Values estimated by a neural network for materials that may not exist (not first-principles results):

When Cu (111) on top of TiO2 (110) (brookite type) is calculated with ML-r²SCAN+rVV10 with HSE06 band edges, the Schottky barrier to the conduction band is 0.41 eV. We ran ML-r²SCAN+rVV10 with HSE06 band edges on CuZn(110) on Sc2O3(110) (bixbyite structure) and found that its Schottky barrier to the conduction band is 2.29 eV. We ran ML-r²SCAN+rVV10 with HSE06 band edges on Ru (0001) on top of orthorhombic perovskite-structured LaInO3 (001) and found that its Schottky barrier to the conduction band is 1.49 eV. We ran ML-r²SCAN+rVV10 with HSE06 band edges on Ti (0001) on top of scheelite-structured HfGeO4 (001) and found that its Schottky barrier to the conduction band is 1.67 eV. When Sn (100) on top of orthorhombic perovskite-structured CaZrO3 (001) is calculated with ML-r²SCAN+rVV10 with HSE06 band edges, the Schottky barrier to the conduction band is 1.69 eV. When CuPd (110) on top of γ-LiAlO2-structured LiAlO2 (100) is calculated with ML-r²SCAN+rVV10 with HSE06 band edges, the Schottky barrier to the conduction band is 2.71 eV. When RuAl(110) on Ca-ended CaSnO3(010) (orthorhombic perovskite structure) is calculated with ML-r²SCAN+rVV10 with HSE06 band edges, the Schottky barrier to the conduction band is 0.41 eV. When Pb (001) on top of K2NiF4-structured Sr2TiO4 (001) is calculated with ML-r²SCAN+rVV10 with HSE06 band edges, the Schottky barrier to the conduction band is 0.99 eV. We ran ML-r²SCAN+rVV10 with HSE06 band edges on Pb (001) on top of orthorhombic perovskite-structured LaInO3 (001) and found that its Schottky barrier to the conduction band is 1.46 eV. When TiN(001) on YAlO3(100) (orthorhombic perovskite structure) is calculated with ML-r²SCAN+rVV10 with HSE06 band edges, the Schottky barrier to the conduction band is 2.50 eV. When Nb (110) on top of olivine-structured Mg2SiO4 (100) is calculated with ML-r²SCAN+rVV10 with HSE06 band edges, the Schottky barrier to the conduction band is 2.41 eV. We ran ML-r²SCAN+rVV10 with HSE06 band edges on Tl (0001) on top of Sr-terminated orthorhombic perovskite-structured SrZrO3 (101) and found that its Schottky barrier to the conduction band is 2.11 eV. When Rh(001) on Ga2O3(0001) (corundum structure) is calculated with ML-r²SCAN+rVV10 with HSE06 band edges, the Schottky barrier to the conduction band is 1.87 eV. When Ni (111) on top of wolframite-structured InTaO4 (010) is calculated with ML-r²SCAN+rVV10 with HSE06 band edges, the Schottky barrier to the conduction band is 1.87 eV. When Sc (0001) on top of Ti-terminated tetragonal perovskite-structured PbTiO3 (100) is calculated with ML-r²SCAN+rVV10 with HSE06 band edges, the Schottky barrier to the conduction band is 0.21 eV. We ran ML-r²SCAN+rVV10 with HSE06 band edges on Pb (001) on top of zircon-structured HfSiO4 (101) and found that its Schottky barrier to the conduction band is 3.62 eV. When Hf(0001) on YF3(001) (β-YF3 structure) is calculated with ML-r²SCAN+rVV10 with HSE06 band edges, the Schottky barrier to the conduction band is 3.13 eV. We ran ML-r²SCAN+rVV10 with HSE06 band edges on Ni(001) on YOF(0001) (rhombohedral oxyfluoride structure) and found that its Schottky barrier to the conduction band is 2.98 eV. When Pt (111) on top of fluorite-structured PbF2 (111) is calculated with ML-r²SCAN+rVV10 with HSE06 band edges, the Schottky barrier to the conduction band is 3.28 eV. When TiN (001) on top of matlockite-structured LaOBr (001) is calculated with ML-r²SCAN+rVV10 with HSE06 band edges, the Schottky barrier to the conduction band is 0.48 eV. We ran ML-r²SCAN+rVV10 with HSE06 band edges on TiAl (101) on top of orthorhombic perovskite-structured CaTiO3 (100) and found that its Schottky barrier to the conduction band is -0.02 eV. We ran ML-r²SCAN+rVV10 with HSE06 band edges on Zr(0001) on BeAl2O4(101) (olivine structure) and found that its Schottky barrier to the conduction band is 3.71 eV. We ran ML-r²SCAN+rVV10 with HSE06 band edges on Al(001) on LaScO3(100) (orthorhombic perovskite structure) and found that its Schottky barrier to the conduction band is 1.67 eV. When Rh (001) on top of Al2O3 (0001) (corundum type) is calculated with ML-r²SCAN+rVV10 with HSE06 band edges, the Schottky barrier to the conduction band is 5.43 eV. We ran ML-r²SCAN+rVV10 with HSE06 band edges on Cr (110) on top of Sr-terminated orthorhombic perovskite-structured SrHfO3 (010) and found that its Schottky barrier to the conduction band is 1.84 eV. We ran ML-r²SCAN+rVV10 with HSE06 band edges on Ag (001) on top of SiC (10−10) (4H type) and found that its Schottky barrier to the conduction band is 1.75 eV. We ran ML-r²SCAN+rVV10 with HSE06 band edges on Hf (0001) on top of lithium niobate-structured LiTaO3 (10−10) and found that its Schottky barrier to the conduction band is 0.66 eV. We ran ML-r²SCAN+rVV10 with HSE06 band edges on Ni (001) on top of spinel-structured MgGa2O4 (001) and found that its Schottky barrier to the conduction band is 1.57 eV. When Sb (0001) on top of rhombohedral perovskite-structured LaAlO3 (10−10) is calculated with ML-r²SCAN+rVV10 with HSE06 band edges, the Schottky barrier to the conduction band is 2.23 eV. When Ag (111) on top of fluorite-structured SrF2 (111) is calculated with ML-r²SCAN+rVV10 with HSE06 band edges, the Schottky barrier to the conduction band is 3.66 eV. When NiAl (110) on top of ilmenite-structured ZnTiO3 (0001) is calculated with ML-r²SCAN+rVV10 with HSE06 band edges, the Schottky barrier to the conduction band is 1.32 eV. We ran ML-r²SCAN+rVV10 with HSE06 band edges on Rh (111) on top of orthorhombic perovskite-structured YAlO3 (001) and found that its Schottky barrier to the conduction band is 3.87 eV.